Output of a DFT surrogate for known or invented materials

compound, symmetry, theory, bandwidth of hyperbolic dispersion [eV]
orthorhombic Pt₁₂Bi₃Cu₆In₄Sc₁₂, #63, ML-r2SCAN, 0.00
monoclinic Pd₃In₂Ta, #8, ML-r2SCAN, 0.00